Estimates, from a fitted model

# ML-estimated band gap [eV]; ML-estimated melting point [K]; ML-estimated Debye temperature [kelvins]
Ca$_5$Te$_{1.5}$S$_{1.5}$O$_{14}$ | 4.85, 1642, 430
RbNb3(TeCl6)2 | 1.68, 687, 160
AlRh3O6 | 2.07, 1791, 530
NaTa0.1Fe0.9O2 | 2.38, 1509, 460
CsTb0.95Ho0.05S2 | 3.55, 1864, 240
Rb$_2$TeH$_6$ (P2$_1$/c) | 3.69, 525, 160
AgB(CO)$_4$ | 3.43, 759, 250
Zn$_{0.86}$Cd$_{0.14}$S | 3.32, 1705, 320
MnCl$_{0.2}$F$_{1.8}$ (P4$_2$/mnm) | 8.82, 1223, 380
Pb$_{0.53}$Sn$_{0.47}$Se | 0.17, 1185, 180
Eu$_{0.96}$Ba$_{0.04}$LiSbSe$_4$ (Ama2) | 1.09, 1004, 180
YInS$_3$ | 2.13, 1389, 260
BaLi$_2$SiSe$_4$ | 3.21, 1306, 230
AgC$_2$H$_3$S$_3$ | 3.20, 495, 200
NaYTe2 | 2.29, 1562, 210
SrCuSCl | 2.88, 1206, 280
P0.2As1.8S3O12 (P21/c) | 5.12, 509, 280
SrAl$_3$HI$_{10}$ | 4.30, 530, 110
In$_{0.1}$Ga$_{1.9}$HgS$_4$ | 2.85, 1263, 240
Li0.6Na1.4Sn2S5 | 2.20, 894, 240
Hg$_3$BAsS$_3$ | 1.95, 779, 160
Bi$_{0.998}$V$_{0.99}$Mo$_{0.01}$O$_4$ | 2.50, 1203, 310
SrB$_4$Cr$_3$Al$_3$O$_{16}$ | 3.62, 1857, 760
RbGeAsO$_5$ | 4.52, 1292, 390
Si$_4$Os | 0.58, 1597, 500
SrNb$_2$V$_{1.8}$P$_{0.2}$O$_{11}$ | 2.22, 1498, 410
Cs$_6$Y$_{21}$S$_{34}$Cl | 2.50, 1888, 270
Ba$_2$GdInTe$_{4.4}$S$_{0.6}$ | 1.54, 1357, 170
Cd$_5$As$_4$H$_9$Br$_3$O$_{27}$ | 4.49, 764, 300
Tl$_3$EuCo$_2$Te$_3$Se$_2$ | 0.49, 966, 140
BaCoS$_{0.9}$Te$_{0.1}$O | 1.24, 1638, 270
Nd$_{13}$S$_{17}$Br$_3$ | 2.73, 1904, 270